Predictions of a model fitted to DFT for materials that may not exist:

ML-r2SCAN gives Ti2CuN (P63/mmc) a bulk modulus of 171 GPa.

ML-r2SCAN predicts that La8HfGe3Pt3Pb (P21/m) has a bulk modulus of 62 GPa.

ML-r2SCAN gives Li6Fe3Co6Rh3N5 (R3m) a bulk modulus of 144 GPa.

ML-r2SCAN predicts that Y4RuZn (C2/c) has a bulk modulus of 55 GPa.

ML-r2SCAN gives Ac2PS (R-3m) a bulk modulus of 73 GPa.

ML-r2SCAN gives Ca2La10In4Bi3Pb (P1) a bulk modulus of 44.2 GPa.

ML-r2SCAN predicts that YTa2Co9 (R-3m) has a bulk modulus of 180 GPa.

ML-PBEsol predicts that TaAgAu2 (P4/mmm) has a bulk modulus of 173 GPa.

ML-r2SCAN predicts that TaNiZn4Ga2 (P4/mmm) has a bulk modulus of 136 GPa.

ML-r2SCAN gives LuGaO2F2 (C2/c) a bulk modulus of 153 GPa.

ML-r2SCAN gives Tm2ZnS4 (Pnma) a bulk modulus of 74 GPa.

ML-r2SCAN predicts that ZrIrGe2 (Cmcm) has a bulk modulus of 159 GPa.